Values estimated by a neural network for known or invented materials (not calculations).

cubic CdSe (110) grown on α-B₆O (0001) | ML-r2SCAN+rVV10 with HSE06 band edges | Ev(CdSe) - Ev(B₆O) 0.54 eV
Fm-3m PbSe(100) on P4/nmm AcOCl(001) | ML-r2SCAN+rVV10 with HSE06 band edges | Ev(PbSe) - Ev(AcOCl) 3.02 eV
tetragonal SnO₂ (100) grown on cubic CsBr (110) | ML-r2SCAN+rVV10 with HSE06 band edges | Ev(SnO₂) - Ev(CsBr) -0.91 eV
rhombohedral Bi₂Se₃ (0001) grown on tetragonal BaSrTi₂O₆ (110) [perovskite (100)] | ML-r2SCAN+rVV10 with HSE06 band edges | Ev(Bi₂Se₃) - Ev(BaSrTi₂O₆) 0.98 eV
tetragonal LaOF (100) grown on orthorhombic GeS (100) | ML-r2SCAN+rVV10 with HSE06 band edges | Ev(LaOF) - Ev(GeS) -2.35 eV
trigonal MgBr₂ (0001) grown on cubic ZnS (100), fit 2 | ML-r2SCAN+rVV10 with HSE06 band edges | Ev(MgBr₂) - Ev(ZnS) -2.41 eV
rhombohedral Ge₄As₂Te₇ (0001) grown on hexagonal BaAgP (0001) | ML-r2SCAN+rVV10 with HSE06 band edges | Ev(Ge₄As₂Te₇) - Ev(BaAgP) -0.34 eV
cubic SrO (100) grown on cubic SrF₂ (111) | ML-r2SCAN+rVV10 with HSE06 band edges | Ev(SrO) - Ev(SrF₂) 4.16 eV
trigonal Mg₃Sb₂ (0001) grown on cubic CaS (100) | ML-r2SCAN+rVV10 with HSE06 band edges | Ev(Mg₃Sb₂) - Ev(CaS) 2.58 eV
rhombohedral Ba₂PCl (10-14) grown on cubic SiC₂N₄ (100), fit 2 | ML-r2SCAN+rVV10 with HSE06 band edges | Ev(Ba₂PCl) - Ev(SiC₂N₄) 2.24 eV
orthorhombic YF₃ (010) grown on cubic AlP (100), fit 2 | ML-r2SCAN+rVV10 with HSE06 band edges | Ev(YF₃) - Ev(AlP) -5.93 eV
Cm ScAl3N4(010) [wurtzite (11-20)] on C2/c LaNbO4(010) | ML-r2SCAN+rVV10 with HSE06 band edges | Ev(ScAl₃N₄) - Ev(LaNbO₄) 1.58 eV
cubic ZnSe (100) grown on B3 AlSb (110), fit 2 | ML-r2SCAN+rVV10 with HSE06 band edges | Ev(ZnSe) - Ev(AlSb) -0.99 eV
Pmc21 AlInN2(010) [wurtzite (10-10)] on R-3m Ba3Nb2O8(01-12), fit 3 | ML-r2SCAN+rVV10 with HSE06 band edges | Ev(AlInN₂) - Ev(Ba₃Nb₂O₈) 2.00 eV
F-43m SiC(100) on I41/amd ZrSiO4(100) | ML-r2SCAN+rVV10 with HSE06 band edges | Ev(SiC) - Ev(ZrSiO₄) 3.36 eV
orthorhombic BaZnOS (011) grown on B3 AlSb (110) | ML-r2SCAN+rVV10 with HSE06 band edges | Ev(BaZnOS) - Ev(AlSb) -1.34 eV
rhombohedral LiNbO₃ (11-20) grown on tetragonal Ga₂Te₅ (100) | ML-r2SCAN+rVV10 with HSE06 band edges | Ev(LiNbO₃) - Ev(Ga₂Te₅) -2.81 eV
cubic NaCl (100) grown on tetragonal Ga₂Te₅ (100) | ML-r2SCAN+rVV10 with HSE06 band edges | Ev(NaCl) - Ev(Ga₂Te₅) -1.70 eV
tetragonal SrO₂ (001) grown on orthorhombic SrZnO₂ (101) | ML-r2SCAN+rVV10 with HSE06 band edges | Ev(SrO₂) - Ev(SrZnO₂) -0.32 eV
cubic CuI (100) grown on rhombohedral MgPdF₆ (11-20) | ML-r2SCAN+rVV10 with HSE06 band edges | Ev(CuI) - Ev(MgPdF₆) 3.28 eV
trigonal SnS₂ (0001) grown on tetragonal SnF₄ (001) | ML-r2SCAN+rVV10 with HSE06 band edges | Ev(SnS₂) - Ev(SnF₄) 4.58 eV
cubic PbSe (110) grown on cubic CeO₂ (110) | ML-r2SCAN+rVV10 with HSE06 band edges | Ev(PbSe) - Ev(CeO₂) 2.64 eV
P63mc ZnO(10-10) on R-3m RbPrSe2(0001), fit 2 | ML-r2SCAN+rVV10 with HSE06 band edges (remark: 4f levels left out) | Ev(ZnO) - Ev(RbPrSe₂) -2.55 eV
cubic NaCl (100) grown on monoclinic Al₂Ge₂O₇ (110) | ML-r2SCAN+rVV10 with HSE06 band edges | Ev(NaCl) - Ev(Al₂Ge₂O₇) 0.22 eV
cubic Li₂Se (110) grown on tetragonal PrOBr (001) | ML-r2SCAN+rVV10 with HSE06 band edges (remark: 4f levels left out) | Ev(Li₂Se) - Ev(PrOBr) 2.13 eV
tetragonal PrSF (001) grown on B1 MgO (100) | ML-r2SCAN+rVV10 with HSE06 band edges (remark: 4f levels left out) | Ev(PrSF) - Ev(MgO) -0.50 eV
rhombohedral ZrCl₂ (0001) grown on rhombohedral KLaS₂ (10-14) | ML-r2SCAN+rVV10 with HSE06 band edges | Ev(ZrCl₂) - Ev(KLaS₂) 0.99 eV
cubic La₂Hf₂O₇ (110) grown on monoclinic Y₂Si₂O₇ (110) | ML-r2SCAN+rVV10 with HSE06 band edges | Ev(La₂Hf₂O₇) - Ev(Y₂Si₂O₇) 0.48 eV
P63mc MgTe(10-10) on P-3m1 Nd2O2Se(01-11), fit 3 | ML-r2SCAN+rVV10 with HSE06 band edges (remark: 4f levels left out) | Ev(MgTe) - Ev(Nd₂O₂Se) 0.29 eV
cubic BaSnO₃ (110) grown on α-CaF₂ (110) | ML-r2SCAN+rVV10 with HSE06 band edges | Ev(BaSnO₃) - Ev(CaF₂) 2.80 eV
cubic HfO₂ (110) grown on tetragonal Ba₂OTe (001) | ML-r2SCAN+rVV10 with HSE06 band edges | Ev(HfO₂) - Ev(Ba₂OTe) -2.00 eV
monoclinic As₂Te₃ (100) grown on hexagonal AlN (11-20) | ML-r2SCAN+rVV10 with HSE06 band edges | Ev(As₂Te₃) - Ev(AlN) 1.50 eV